| Compound | Functional | Result |
|---|---|---|
| monolayer phosphorene supported on Mo(111) | ML-r2SCAN+rVV10 | work per unit area to rigidly separate the interface 5.60 J/m^2 |
| CaF₂(111) [Fm-3m] on SrSi₆N₈(110) [Imm2] | ML-r2SCAN+rVV10 with HSE06 band edges | VBO (CaF₂ − SrSi₆N₈) -4.29 eV |